Surrogate-model predictions

{"formula": "ZrO2", "sg": "P21/c", "case": "Mn migration by the interstitial mechanism, monoclinic, charge +1", "xc": "ML-r2SCAN meta-GGA", "migration barrier [eV]": 2.86}